| compound | symmetry | system | theory | remark | result |
|---|---|---|---|---|---|
| MgSeSb | F-43m | - | ML-GGA-PBEsol | - | energy of formation -0.55 eV per atom |
| BaMg2Bi2 | P-3m1 | vacancy on the bismuth sublattice | ML-DD-RSH-CAM | further charges may be stable | transition level above valence band (+1/0) 1.09 eV |
| HfFe3Co2 | Fmm2 | - | ML-r2SCAN meta-GGA | - | predicted band gap 0.00 eV |
| Pr6YGa2CuSn | P-4m2 | - | ML-r2SCAN meta-GGA | - | plasma frequency 2.10 eV |
| CaF2 | Pbca | - | ML-r2SCAN meta-GGA | - | electronic permittivity by r2SCAN 2.25 |
| β-In0.5Al1.5O3/β-In0.5Al0.5GaO3 heterojunction (substrate: β-Ga2O3(001)) | - | - | an ML model of a dielectric-dependent hybrid + SOC | this method failed a lab check | hole barrier from the first layer into the second -0.50 eV |
| YPdTl(11-21) slab | P-62m | - | ML-r2SCAN meta-GGA | - | surface energy 1.02 J/m² |
| MoSn12As6 | R-3 | - | ML-r2SCAN meta-GGA | - | bulk modulus 37.4 GPa |
| CuMg2GaSe4 | I-4 | neutral Se vacancy, Se-rich | ML-r2SCAN+rVV10 | - | defect formation energy 3.49 eV |
| NbB5O10 | Amm2 | - | ML-r2SCAN meta-GGA | - | mean electron mass 3.9 electron masses |
| PtMg4 | Ccce | (010) surface | ML-RPBE | - | adsorption energy of N by RPBE -0.14 eV |
| amorphous S60Sr26Sc9Ti5 oxynitride with 14% N | - | - | ML-r2SCAN meta-GGA | a learned potential made the glass | formation energy -2.42 eV/atom |